Cs2MgBr5 (Cm); ML-HSE; estimated electronic band gap: 2.1 eV
SiO2(101) (P41212) grown on cubic Cu3TaSe4(110); ML-r²SCAN+rVV10 with HSE06 band edges; valence-band edge of SiO2 above that of Cu3TaSe4: -3.5 eV
La0.5Y0.5GaO3/Sr0.5Pb0.5HfO3 heterojunction, strained to BaSnO3 (001); an ML model of a dielectric-dependent hybrid with spin–orbit coupling (remark: this method failed a lab check); conduction-band edge of Sr0.5Pb0.5HfO3 above that of La0.5Y0.5GaO3: -0.1 eV
Zn0.5Cd0.5Se/Al0.375Ga0.625As0.875Sb0.125 on GaAs(110); ML-HSE06 with spin–orbit coupling (remark: this method failed a lab check); conduction-band edge of Al0.375Ga0.625As0.875Sb0.125 above that of Zn0.5Cd0.5Se: 0.6 eV
KLi4NbO5 (P-1), barium incorporated on the potassium sublattice (Ba_K); ML-r²SCAN with HSE06 band edges (remark: further charges may be stable); transition level ε(+/0) measured from the VBM: 4.7 eV
aluminium (Al) (P63/mmc), dilute Zn impurity; ML-r²SCAN; E_sol relative to the pure solute element: 0.3 eV
ordered Mg0.25Cd0.5Zn0.25S (Pc), scandium incorporated on the magnesium sublattice (Sc_Mg); ML-r²SCAN+rVV10 with HSE06 band edges (remark: further charges may be stable); transition level ε(+/0) measured from the VBM: 2.9 eV
InAlP2(110)/ReSi interface; ML-r²SCAN with HSE06 band edges (remark: this method failed a lab check); electron injection barrier: 1.0 eV